Estimated by a model fitted to DFT

With ML-HSE06, we obtain for a complex of substitutional Na on the Hf sublattice and Zr on the Hf site in polar orthorhombic HfO2 (remark: shallow levels aren't counted) an energy of the +1/0 transition above the valence band top of 0.68 eV.

With ML-predicted HSE06, we obtain for the In_B-Na_B complex in zinc-blende BN a binding energy of the pair in charge state +2 of 0.94 eV.

With estimated HSE06, we obtain for an interstitial H atom and the H_i defect on neighbouring sites in zinc-blende GaAs a binding energy of the neutral pair of 2.78 eV.

Calculations on the P_Si-Na_i complex in α-quartz SiO2 with estimated HSE06 yield a binding energy evaluated at mid-gap of -1.29 eV.